These calculated values have been blurred a little, so none is exact.

We report the approximate r2SCAN+rVV10 work per unit area to separate the interface into two free surfaces for F-43m BeS(110) on F-43m LiAlSi(110) as about 0.22 J/m^2.
The approximate r2SCAN+rVV10 reversible work per unit area to separate the interface into two free surfaces for Cu (111) bonded to rutile-structured SiO₂ (110) (remark: this method failed a lab check: a work of adhesion's change between two substrates) is about 0.92 J/m^2.
Note on the NaCl-type HoAs (100)/pyrite CoS₂ (100) interface: work per unit area to separate the interface into two free surfaces with approximate r2SCAN+rVV10 is about 1.30 J/m^2.
Density functional theory with approximate r2SCAN+rVV10 puts the reversible work per unit area to separate the interface into two free surfaces for Tl (0001) bonded to LiYF₄ (112) (remark: this method failed a lab check: a work of adhesion's change between two substrates) at 0.2 J/m^2.
The work per unit area to separate the interface into two free surfaces obtained with approximate r2SCAN+rVV10 for the tetragonal CaMoO₄ (001)/tetragonal ZrO₂ (001) interface is about 1.54 J/m^2.
We report the approximate r2SCAN+rVV10 work per unit area to separate the interface into two free surfaces for P63/mmc MoSe2(0001) on C2/m Gd3BiO3(001) as about 0.60 J/m^2.
With exchange and correlation described by approximate r2SCAN+rVV10, the work per unit area to separate the interface into two free surfaces for the hexagonal Ta₂GaC (0001)/rutile CoF₂ (101) interface (remark: this method failed a lab check: work of separation) is about 2.00 J/m^2.
Note on the hexagonal VB₂ (10-12)/chalcopyrite CuInTe₂ (110) interface (remark: this method failed a lab check: work of separation): work per unit area to separate the interface into two free surfaces with approximate r2SCAN+rVV10 is 2.31 J/m^2.
Approximate r2SCAN+rVV10 | the trigonal HfSe₂ (0001)/trigonal CaMg₂Bi₂ (0001) interface | work per unit area to separate the interface into two free surfaces | about 0.49 J/m^2
The approximate r2SCAN+rVV10 prediction for the work per unit area to separate the interface into two free surfaces of P4/mcc NbTe4(100) on P63/mmc Cr2AlC(0001) is 2.25 J/m^2.
